{"compound": "Nb4P2S21", "space_group": "C2", "system": "(100) surface, from the bulk band edges", "method": "ML-HSE06", "ionization energy [eV]": 6.02}
{"compound": "TiTaO4 (100) surface", "space_group": "I41md, tetragonal", "system": "from the bulk band edges", "method": "ML-r2SCAN+U", "ionization energy [eV]": 5.34}
{"compound": "Sr2Y4CoNiO10 (001) surface", "space_group": "P41212, tetragonal", "system": "from the bulk band edges", "method": "ML-HSE06", "ionization energy [eV]": 4.56}
{"compound": "YSi2P6", "space_group": "Cmc21", "system": "(010) surface, from the bulk band edges", "method": "ML-r²SCAN", "ionization energy [eV]": 5.24}
{"compound": "Zr2Se3S3", "space_group": "Pm", "system": "(10-1) surface, from the bulk band edges", "method": "ML-HSE06", "ionization energy [eV]": 5.61}
{"compound": "Na3NbO4 (sodium orthoniobate)", "space_group": "I-43m, cubic", "system": "(100) surface, from the bulk band edges", "method": "ML-HSE06", "ionization energy [eV]": 6.38}
{"compound": "CuSiSe2 (110) surface", "space_group": "I-42d, tetragonal", "system": "from the bulk band edges", "method": "ML-r²SCAN", "ionization energy [eV]": 5.13}
{"compound": "RaZnOS (010) surface", "space_group": "Cmcm, orthorhombic", "system": "from the bulk band edges", "method": "ML-HSE06", "ionization energy [eV]": 6.14}